Surrogate-model predictions for real and hypothetical materials.

Task: estimate the ML-r2SCAN+U result for strontium iron titanium oxide (SrFeTiO₄) (P4₁22).
Answer: splitting between the lowest CB and the next like-spin CB 0.01 eV

Q: What does ML-r2SCAN+rVV10 give for Cmce Bi2TeO6(010) on P21 Te2O5(100)?
A: The minimum atom–atom distance between film and substrate is 1.91 Å.

Q: What does ML-DFT (r2SCAN) give for LuMg₂Ir intermetallic (Cmcm)?
A: The R(633 nm) is 53.0 %.

Task: estimate the ML-r2SCAN+rVV10 result for a-Ti₀.₆Al₀.₄O₁.₄₉₄N₀.₂₀₄ (remark: a learned potential made the glass).
Answer: average bond length 1.912 Å

Task: estimate the ML-DFT (r2SCAN) result for MgZn₄Cu₂ intermetallic (I4/mmm).
Answer: smallest principal value of unscreened ħω_p 6.56 eV

Task: estimate the ML-r2SCAN, against HSE06's band edges result for interstitial N in ScNbO4 (Pnna).
Answer: depth ΔE of the deepest defect level from the closer of Ec and Ev 2.47 eV

Q: What does ML-DFT (r2SCAN) give for titanium beryllium silicide (Ti₂BeSi₂) (P4/mbm)?
A: The ε″ (interband, 2 eV) is 20.1.

Task: estimate the ML-r2SCAN shifted to the HSE06 gap result for silver cobalt oxide (AgCo₃O₆) (P2₁/c).
Answer: η_max of an ideal 0.5 μm thick solar cell (direct transitions only) 27.7 %